Properties predicted by machine learning for possibly hypothetical materials.

Within ML-r2SCAN with HSE06 band edges, the BAs (001)–Ag₃Sn interface (remark: this method failed a lab check) is found to have a Schottky barrier Φ_n of 1.4 eV.